Estimates from a network trained on simulations for possibly hypothetical materials:

When Mg14AlIn (P-6m2) is calculated with ML-LDA, the shear modulus μ is 20.9 GPa.
We ran ML-HSE06 on Cs<sub>2</sub>MoOCl<sub>5</sub>(0 0 1) (Pnma, #62) (from the bulk band edges) and found that its IP is 6.72 eV.
We ran ML-r²SCAN on Zr<sub>4</sub>GaC (Imma, #74) and found that its heat of formation is -0.57 eV/atom.
When Si<sub>69</sub>N<sub>24</sub>O<sub>7</sub> glass (2.475 g/cc) is calculated with ML-r²SCAN (remark: a learned potential made the glass), the low-frequency dielectric constant is 13.6.